Surrogate-model predictions

Task: estimate the estimated HSE06 result for a single Y atom replacing Hf and an extra Cr atom between lattice sites side by side in HfO2 in Pca21.
Answer: energy released by the reaction Y_Hf(-1) + Cr_i(+2) → Y_Hf–Cr_i(+1) 0.57 eV

Q: What does ML-HSE06 give for Sc at a Ga site beside a Nb atom occupying a Ga site in wurtzite GaN?
A: The equilibrium binding energy at the valence band's top is 0.2 eV.

Task: estimate the surrogate HSE06 result for the Ge_Si-Pd_C complex in 4H-SiC.
Answer: binding energy (positive if they attract) (Ge_Si(0) + Pd_C(-2) → Ge_Si–Pd_C(-2)) 0.08 eV